# ML estimates for real and hypothetical materials

Calculations on LaS (100) with a Ta2B (001) overlayer with ML-r2SCAN+rVV10 yield a contact potential difference Φ(film) − Φ(substrate) of 3.0 eV.
With ML-r2SCAN+rVV10, we obtain for FeNi (100) with a NbSe2 (0001) overlayer, lattice match 3 a contact potential difference Φ(film) − Φ(substrate) of 1.4 eV.
Calculations on Pd2Si (0001) with a tetragonal YSi2 (103) overlayer with ML-r2SCAN+rVV10 yield a contact potential difference Φ(film) − Φ(substrate) of -0.3 eV.
With ML-r2SCAN+rVV10, we obtain for CoSn (10-10) with a Mo3Al2C (110) overlayer a contact potential difference Φ(film) − Φ(substrate) of -0.1 eV.
Calculations on Mg (10-11) with a ZrSiSe (001) overlayer with ML-r2SCAN+rVV10 yield a contact potential difference Φ(film) − Φ(substrate) of 1.1 eV.
With ML-r2SCAN+rVV10, we obtain for CaTi2O4 (001) with a PtSn2 (111) overlayer a contact potential difference Φ(film) − Φ(substrate) of 1.6 eV.
With ML-r2SCAN+rVV10, we obtain for Ti3AlC2 (0001) with a Hf5Te4 (110) overlayer a contact potential difference Φ(film) − Φ(substrate) of -1.2 eV.
With ML-r2SCAN+rVV10, we obtain for NbP (001) with a ZrN (100) overlayer a contact potential difference Φ(film) − Φ(substrate) of -2.1 eV.
With ML-r2SCAN+rVV10, we obtain for ZrN (100) with a NbIr3 (100) overlayer a contact potential difference Φ(film) − Φ(substrate) of 3.0 eV.
With ML-r2SCAN+rVV10, we obtain for Ho (10-10) with a Ti2O3 (11-20) overlayer, lattice match 3 a contact potential difference Φ(film) − Φ(substrate) of 0.2 eV.
Calculations on CoPt (101) with a ZrC (100) overlayer with ML-r2SCAN+rVV10 yield a contact potential difference Φ(film) − Φ(substrate) of -1.0 eV.
With ML-r2SCAN+rVV10, we obtain for P63/mmc TaS2(0001) on Pm-3m VTc(110) a contact potential difference Φ(film) − Φ(substrate) of 1.4 eV.
Calculations on hexagonal Co (0001) with a TiAl (001) overlayer with ML-r2SCAN+rVV10 yield a contact potential difference Φ(film) − Φ(substrate) of -0.4 eV.
Calculations on V2AlC (10-10) with a SiTe2 (0001) overlayer, lattice match 3 with ML-r2SCAN+rVV10 yield a contact potential difference Φ(film) − Φ(substrate) of 0.6 eV.
With ML-r2SCAN+rVV10, we obtain for ZrSi (010) with a Bi (0001) overlayer a contact potential difference Φ(film) − Φ(substrate) of -0.4 eV.
With ML-r2SCAN+rVV10, we obtain for SrSn (001) with an Er (10-10) overlayer, lattice match 2 a contact potential difference Φ(film) − Φ(substrate) of 0.1 eV.
Calculations on Pmmn TaNi3(001) on Im-3m Ir3Ge7(100) with ML-r2SCAN+rVV10 yield a contact potential difference Φ(film) − Φ(substrate) of 0.3 eV.
Calculations on YPt3 (110) with a W5Si3 (110) overlayer with ML-r2SCAN+rVV10 yield a contact potential difference Φ(film) − Φ(substrate) of -0.3 eV.
Calculations on I41/amd Zr9S2(001) on P63/mmc RhTe(10-10) with ML-r2SCAN+rVV10 yield a contact potential difference Φ(film) − Φ(substrate) of -1.2 eV.
Calculations on Im-3m Fe(110) on Pmmn Cu3Al(001) with ML-r2SCAN+rVV10 yield a contact potential difference Φ(film) − Φ(substrate) of 0.2 eV.
Calculations on ScAl3 (100) with an Ag2F (10-10) overlayer with ML-r2SCAN+rVV10 yield a contact potential difference Φ(film) − Φ(substrate) of 1.0 eV.
With ML-r2SCAN+rVV10, we obtain for P63/mcm Ti5Si3(10-10) on P-3m1 Sc2C(0001) a contact potential difference Φ(film) − Φ(substrate) of -0.1 eV.
With ML-r2SCAN+rVV10, we obtain for W2B (211) with a Ta4AlC3 (0001) overlayer a contact potential difference Φ(film) − Φ(substrate) of -0.1 eV.
With ML-r2SCAN+rVV10, we obtain for bcc W (110) with a Cr2AlC (0001) overlayer a contact potential difference Φ(film) − Φ(substrate) of -0.3 eV.
With ML-r2SCAN+rVV10, we obtain for AlCo5 (0001) (P6/mmm) with an In (101) overlayer a contact potential difference Φ(film) − Φ(substrate) of -0.9 eV.
Calculations on Fm-3m TiC(100) on Pbam Ti9Se2(010) with ML-r2SCAN+rVV10 yield a contact potential difference Φ(film) − Φ(substrate) of 0.5 eV.
With ML-r2SCAN+rVV10, we obtain for NiSb (10-10) with a TiSb2 (101) overlayer a contact potential difference Φ(film) − Φ(substrate) of -0.5 eV.
Calculations on FeNi3 (110) with a RuAl (111) overlayer with ML-r2SCAN+rVV10 yield a contact potential difference Φ(film) − Φ(substrate) of 0.2 eV.
Calculations on P63/mmc Nb4AlC3(0001) on P-3m1 SiTe2(0001) with ML-r2SCAN+rVV10 yield a contact potential difference Φ(film) − Φ(substrate) of -0.3 eV.
With ML-r2SCAN+rVV10, we obtain for ZrGe2 (021) with a Rh (110) overlayer a contact potential difference Φ(film) − Φ(substrate) of -0.2 eV.
With ML-r2SCAN+rVV10, we obtain for HfMo2 (111) with a Dy (0001) overlayer a contact potential difference Φ(film) − Φ(substrate) of -1.4 eV.
Calculations on Ti3InN (100) with a NbTe4 (100) overlayer with ML-r2SCAN+rVV10 yield a contact potential difference Φ(film) − Φ(substrate) of 1.2 eV.